Estimated by a model fitted to DFT

SrSi6N8(010)/tellurium trioxide (01-12) was studied in ML-predicted r2SCAN+rVV10, where its work of separation equals 3.9 J/m². Within ML-predicted r2SCAN+rVV10, MgPd(110)/dimolybdenum carbide (111) is found to have a work of separation of 2.9 J/m². Fm-3m Cu(100) on I4/mcm Fe2B(101) was studied in ML-predicted r2SCAN+rVV10, where its work of separation equals 3.4 J/m². Within ML-predicted r2SCAN+rVV10, tantalum diantimonide (001)/copper diselenide (001) is found to have a work of separation of 2.8 J/m². Within ML-predicted r2SCAN+rVV10, I4/mcm Mo2B(101) on Pm-3n Nb3Sn(110) is found to have a work of separation of 5.7 J/m². Within ML-predicted r2SCAN+rVV10, tungsten diphosphide (010)/rubidium chloride (100) (remark: this method failed a lab check: work of separation) is found to have a work of separation of 0.2 J/m². lutetium monosulfide (100)/indium nitride (11-20) was studied in ML-predicted r2SCAN+rVV10 (remark: this method failed a lab check: work of separation), where its work of separation equals 2.1 J/m². Within ML-predicted r2SCAN+rVV10, P-3m1 Ge2As2Te5(0001) on Fm-3m K2PtCl6(111) is found to have a work of separation of 0.3 J/m². Within ML-predicted r2SCAN+rVV10, TmIn3(111)/tantalum phosphide (001) is found to have a work of separation of 3.4 J/m². Within ML-predicted r2SCAN+rVV10, lanthanum gallate (100)/CuBSe2(101) is found to have a work of separation of 1.2 J/m². Within ML-predicted r2SCAN+rVV10, zirconium ditelluride (0001)/LiPd(10-10) is found to have a work of separation of 1.4 J/m². Within ML-predicted r2SCAN+rVV10, scandium monosilicide (010)/diplatinum silicide (100) is found to have a work of separation of 3.2 J/m². Pm-3m LaSn3(111) on P3121 BaZnO2(10-10) was studied in ML-predicted r2SCAN+rVV10 (remark: this method failed a lab check: work of separation), where its work of separation equals 1.3 J/m². I4/m Ti5Se4(110) on Pm-3m MgPd(100) was studied in ML-predicted r2SCAN+rVV10, where its work of separation equals 1.7 J/m². P-62m TaN(10-10) on I-42d CuInS2(110) was studied in ML-predicted r2SCAN+rVV10 (remark: this method failed a lab check: work of separation), where its work of separation equals 2.3 J/m². Within ML-predicted r2SCAN+rVV10, Zr3AlN(001)/lanthanum tristannide (111) is found to have a work of separation of 2.5 J/m².